To the reader: each result here is what a machine-learned model estimates the named functional would give, not a calculation or measurement. Some random noise has been added.

In the ML-predicted r2SCAN description of a film of Ta(110) on wurtzite-type AlN(11-20) with fluorine at 2/3 monolayer coverage at the interface (remark: not checked against measurements), the film-substrate work of separation (including relaxation, with the impurity remaining on the surface where it is more stable) is 0.55 J m⁻².
The ML-predicted r²SCAN+rVV10 prediction for the work of separation (relaxed separated slabs minus the joined interface, per unit area, with the impurity on its preferred side) of Cu(111) on B-terminated aluminium diboride-type MgB2(10-14) with 6.8 chlorine atoms per square nanometre between them (remark: this method has passed no lab check, and failed one on pairs that react) is about 0.7 J m⁻².
Method: ML-predicted r²SCAN+rVV10; property: relaxed adhesion energy (work per area to split the interface, minimized over which surface keeps the impurity); structure: the Sn(100)/tugarinovite-type MoO2(-101) interface after the addition of hydrogen at 1/2 monolayer coverage (remark: this method has passed no lab check, and failed one on pairs that react); value: about 0.4 J m⁻².
In this work, the film-substrate work of separation (including relaxation, with the impurity remaining on the surface where it is more stable) for the Be(0001)-on-B-terminated aluminium diboride-type NbB2(0001) interface carrying magnesium at a coverage of 0.38 ML (remark: this method has passed no lab check, and failed one on pairs that react) at the ML-predicted r²SCAN+rVV10 level is 2.5 J m⁻².
In the case of the Sb(0001)/CuAl2-type Ta2Si(101) junction incorporating sulfur at 13.3 atoms per nm² (remark: not checked against measurements), the work of separation (relaxed, with the impurity staying on whichever surface gives the lower energy) from ML-predicted r2SCAN is about 0.01 J m⁻².
Next is Ag(111) on rutile-type IrO2(110) with 7.9 atoms of carbon per square nanometre trapped beneath the film (remark: this method has passed no lab check, and failed one on pairs that react), where ML-predicted r²SCAN+rVV10 puts the relaxed adhesion energy (work per area to split the interface, minimized over which surface keeps the impurity) at about 0.7 J m⁻².
When the interface between Tl(0001) and ruthenium diboride-type OsB2(110) containing fluorine impurities at 9.7e14 cm⁻² (remark: not checked against measurements) is treated with ML-predicted r2SCAN, the work of separation is about 0.68 J m⁻².
